Estimates for ideal, clean interfaces

ML-predicted r²SCAN+rVV10 gives orthorhombic IrGe(011)/cubic La(100) a work of separation of 3.5 J/m2. ML-predicted r²SCAN+rVV10 gives tetragonal MnIr(112)/cubic HfMo2(110) a work of separation of 5 J/m2. ML-predicted r²SCAN+rVV10 gives Pm-3m TiRu(100) on Pm-3m SrTiO3(100) (remark: this method failed a lab check: work of separation) a work of separation of 2.82 J/m2. ML-predicted r²SCAN+rVV10 gives tetragonal Pd4Se(110)/orthorhombic PtSi(100) a work of separation of 3.95 J/m2. ML-predicted r²SCAN+rVV10 gives Fm-3m Th(111) on Pm-3n Mo3Ga(111) a work of separation of 3.79 J/m2. ML-predicted r²SCAN+rVV10 gives hexagonal V2AlC(0001)/orthorhombic VB(010) a work of separation of 6.04 J/m2. ML-predicted r²SCAN+rVV10 predicts that rhombohedral LaAlO3(01-12)/monoclinic ZrSe3(001) has a work of separation of 0.48 J/m2. ML-predicted r²SCAN+rVV10 predicts that orthorhombic Ga(100)/hexagonal Ti5Si3(0001) has a work of separation of 3.19 J/m2. ML-predicted r²SCAN+rVV10 gives hexagonal FeSn(0001)/orthorhombic SiS2(100) (remark: this method failed a lab check: work of separation) a work of separation of 1.51 J/m2. ML-predicted r²SCAN+rVV10 predicts that F-43m BAs(110) on P63mc BeO(11-20) has a work of separation of 0.32 J/m2. ML-predicted r²SCAN+rVV10 predicts that tetragonal MoSi2(001)/cubic CoSi(111) has a work of separation of 4.3 J/m2. ML-predicted r²SCAN+rVV10 gives tetragonal Pa(101)/hexagonal Hf2S(0001) a work of separation of 3.44 J/m2. ML-predicted r²SCAN+rVV10 gives cubic Ta(100)/tetragonal BaTiO3(100) (remark: this method failed a lab check: work of separation) a work of separation of 3.03 J/m2. ML-predicted r²SCAN+rVV10 predicts that tetragonal Ba2ZrS4(001)/cubic Pr2O3(100) has a work of separation of 0.93 J/m2. ML-predicted r²SCAN+rVV10 predicts that Rh(001) on a MnP-type PtSi(011) substrate (remark: this method has passed no lab check, and failed one on pairs that react) has a work of separation of 4.25 J/m2. ML-predicted r²SCAN+rVV10 predicts that cubic TiN(100)/monoclinic Nb2Se(001) has a work of separation of 1.18 J/m2. ML-predicted r²SCAN+rVV10 gives cubic PaN(100)/tetragonal GeO2(100) (remark: this method failed a lab check: work of separation) a work of separation of 2.74 J/m2. ML-predicted r²SCAN+rVV10 predicts that cubic NbRh3(110)/hexagonal MoC(11-20) has a work of separation of 4.7 J/m2. ML-predicted r²SCAN+rVV10 gives tetragonal Sr2Nb5O9(001)/rhombohedral KYS2(0001) (remark: this method failed a lab check: work of separation) a work of separation of 0.4 J/m2. ML-predicted r²SCAN+rVV10 predicts that cubic Ac(111)/cubic ScNi2(111) has a work of separation of 2.91 J/m2. ML-predicted r²SCAN+rVV10 predicts that R-3m PdCoO2(01-12) on Pbcn Mo2C(101) has a work of separation of 3.03 J/m2. ML-predicted r²SCAN+rVV10 gives Y(0001) on a BaO-terminated cubic perovskite-type BaZrO3(001) substrate (remark: this method failed a lab check: a work of adhesion's change between two substrates) a work of separation of 1.3 J/m2. ML-predicted r²SCAN+rVV10 predicts that cubic ErSb(100)/cubic VRh3(100) has a work of separation of 2.98 J/m2. ML-predicted r²SCAN+rVV10 predicts that cubic MgCu2(100)/monoclinic SrSiO3(100) (remark: this method failed a lab check: work of separation) has a work of separation of 0.84 J/m2. ML-predicted r²SCAN+rVV10 predicts that cubic La(100)/cubic NdCd(110) has a work of separation of 1.82 J/m2. ML-predicted r²SCAN+rVV10 gives rhombohedral AlF3(11-20)/orthorhombic Sr3SiO(100) a work of separation of 0.8 J/m2. ML-predicted r²SCAN+rVV10 predicts that hexagonal K3Sb(0001)/rhombohedral LaAlO3(10-11) has a work of separation of 0.81 J/m2. ML-predicted r²SCAN+rVV10 gives P63/mmc AuSn(10-10) on P-3m1 Ac2O3(0001) (remark: this method failed a lab check: work of separation) a work of separation of 0.85 J/m2. ML-predicted r²SCAN+rVV10 predicts that hexagonal TaB2(10-11)/cubic LiI(100) (remark: this method failed a lab check: work of separation) has a work of separation of 0.56 J/m2. ML-predicted r²SCAN+rVV10 predicts that hexagonal Al5C3N(0001)/orthorhombic ScAlN2(100) [wurtzite (11-20)] has a work of separation of 1.32 J/m2. ML-predicted r²SCAN+rVV10 gives Ni(111) on an Al-terminated aluminium diboride-type AlB2(0001) substrate (remark: this method has passed no lab check, and failed one on pairs that react) a work of separation of 4.76 J/m2. ML-predicted r²SCAN+rVV10 predicts that W(110) on VN(001) (rock salt structure) (remark: this method has passed no lab check, and failed one on pairs that react) has a work of separation of 2.9 J/m2.